Estimated by a model fitted to DFT

Within ML-HSE06, interstitially diffusing Mo, q = +1 in AlAs (zinc-blende) is found to have an energy barrier for diffusion (excluding formation) of 1.48 eV.
Hf on Si's site next to S on O's site in α-quartz SiO2 was studied in ML-estimated HSE06 (remark: shallow levels aren't counted), where its +1/0 thermodynamic level (from VBM) equals 2.15 eV.